Q: What does ML-DFT-r2SCAN give for ordered Ta2In0.5Al0.5C (#187)?
A: The stiffness matrix element C33 is 318 GPa.

Task: estimate the ML-r2SCAN+rVV10 result for a neutral Se-site vacancy in MoSeTe (#187) (Se-rich growth conditions).
Answer: change in total magnetic moment 0.00 μ_B